Estimates from a network trained on simulations for possibly hypothetical materials (not simulated directly):

According to ML-PBEsol, Pt2VGe [#14] has an enthalpy of formation of -0.4 eV atom⁻¹.
According to ML-HSE06 + spin-orbit coupling, the junction between AlxGa1−xN (x = 0.8125) and InxAl1−xN (x = 0.0625) grown on GaN(10−10) (remark: this method failed a lab check) has a barrier height for electrons going from Al0.8125Ga0.1875N to In0.0625Al0.9375N of -0.1 eV.
At the ML-r²SCAN level, Tl2Nb3S6 [#155] shows an enthalpy of formation of -1.1 eV atom⁻¹.
According to ML-r²SCAN, MgV2S4 [I4122] has a rigidity modulus of 33 GPa.
At the ML-r²SCAN level, amorphous Si60Y29Ta11 oxide (remark: a learned potential made the glass) shows a form. energy of -3.2 eV atom⁻¹.
According to ML-r²SCAN, the (001) Ba2NdO3 surface [#71] has an E_vac − EF of 2.7 eV.
According to an ML model of a dielectric-dependent hybrid + spin-orbit coupling, the junction between CaSnO3 and LaGaxSc1−xO3 (x = 0.25) grown on AgNbO3(001) (remark: this method failed a lab check) has a barrier height for holes going from CaSnO3 to LaGa0.25Sc0.75O3 of -0.9 eV.
According to ML-r²SCAN, the (10-12) surface of Sc3Zr2Bi3 [P63/mcm] has a surface energy of 1.0 J/m^2.
According to ML-r2SCAN+rVV10, NaAgF4 [#140] has a bulk modulus K of 48 GPa.
At the ML-r²SCAN level, Li2In3AgTe6 [#6] shows an orientation-averaged linear expansion coefficient α(300 K) of 9 10⁻⁶/K.
At the ML-r²SCAN level, Sr3PI3 [I4132] shows an ion-clamped dielectric constant (r²SCAN) of 4.3.
At the ML-r2SCAN+rVV10 with HSE06 band edges level, Fm-3m TaC(100) on I-42m Cu2CdSnTe4(001) (remark: this method failed a lab check) shows an n-type Schottky barrier height of 0.1 eV.